Surrogate-model predictions for known or invented materials (not simulated directly):

compound; space group; method; interband ε_2 at 1.25 eV
ScCaAgIn; F-43m, cubic; ML-r²SCAN; 13.0